At the ML-r2SCAN with HSE06 band edges level, a P atom occupying a Se lattice site in Gd2O2Se [No. 164] (remark: further charges may be stable) shows an ε(+/0) − Ev of 0.54 eV.
At the ML-DFT (r2SCAN) level, the (0001) surface of Fe4CoAl2 [R-3m] shows a work function Φ of 4.20 eV.
At the ML-DFT (r2SCAN) level, ZnPo [F-43m] (remark: without LO-TO splitting) shows a maximum zone-center phonon frequency (no LO-TO splitting) of 145 cm-1.
According to ML-DFT (r2SCAN), a (01-15)-oriented Hf3N4 surface [No. 166] has a specific surface energy of 1.44 J m-2.
According to ML-r2SCAN+rVV10, AgMg(110) on Pt2Si(112) (ThH2 structure) (remark: this method failed a lab check) has a work of separation of 2.66 J m-2.
At the ML-r2SCAN+rVV10 with HSE06 band edges level, Ni (111) on top of Si2N2O (110) shows an electron injection barrier of 4.26 eV.
According to ML-r2SCAN+rVV10 with HSE06 band edges, SrCu2O2 (100)/cubic ZrO2 (111) has a valence band offset (SrCu2O2 relative to ZrO2) of 2.47 eV.
At the ML-DFT (r2SCAN) level, a (112)-oriented IrCu2Ga5 surface [No. 123] shows a work function Φ of 4.57 eV.
According to ML-r2SCAN, quasi-harmonic to first order, Nb4Au4Si7 [No. 139] has a mean linear thermal expansion coefficient at 300 K from r2SCAN of 10.4 ×10⁻⁶ K⁻¹.
According to ML-r2SCAN+rVV10, a-Bi0.66Na0.2Al0.14O1.3 (remark: a learned potential made the glass) has a mass density (ρ) of 7.10 g cm⁻³.
At the ML-DFT (r2SCAN) level, Hf3VPd4Sn4 [No. 215] shows a modulus of elasticity in shear of 53 GPa.
According to ML-r2SCAN+rVV10, a-Ga0.16Si0.16Se0.68 (remark: a learned potential made the glass) has an E_form of -0.40 eV per atom.
At the ML-r2SCAN+U, with HSE06's ε∞ level, Ta2Zr4O9 [P-3c1] shows a static dielectric constant ε0 of 20.9.
At the ML-DFT (r2SCAN) level, Ge in the W matrix (T = 500 K) shows a Gibbs energy of GB segregation of -1.52 eV.
According to ML-HSE06 with spin–orbit coupling, the InP/AlAs heterojunction, coherently strained to (001)-oriented GaP0.375Sb0.625 (remark: this method failed a lab check) has a valence band offset (InP relative to AlAs) of -0.04 eV.
According to ML-DFT (r2SCAN), In4GeSb2Se [No. 121] has a high-frequency dielectric constant ε∞ (r2SCAN) of 15.0.
At the ML-r2SCAN with HSE06 band edges level, PtPb4 on GaN(0001) (remark: this method failed a lab check) shows an electron injection barrier of 0.81 eV.
According to ML-r2SCAN+rVV10, SrMg2Se3 [Immm] has a static dielectric constant ε0 of 17.6.
At the ML-hybrid DFT (HSE06) level, Sr8RhPa3F44 [P1] shows a high-frequency dielectric constant ε∞ of 2.47.
At the ML-r2SCAN+rVV10 level, PbI2 (0001) [4H polytype]/InI (111) (remark: this method failed a lab check) shows a work of separation of 0.23 J m-2.
According to ML-r2SCAN on a learned potential's paths, Ac migration by the vacancy mechanism in Ac4C5 [Pbam] (path: the easiest) has a migration barrier of 1.13 eV.
According to ML-r2SCAN+rVV10, a-Hf0.32C0.56H0.12 (ρ = 2.221 g/cm³) (remark: a learned potential made the glass) has a modulus of elasticity of 188 GPa.
At the ML-DFT (r2SCAN) level, ZrCo2Ru3O12 [No. 42] shows a predicted electronic band gap of 0.00 eV.
According to ML-DFT (r2SCAN), a neutral vacancy on the O sublattice in ZnAgO2 [No. 63] (O-rich) has an E_form of 1.44 eV.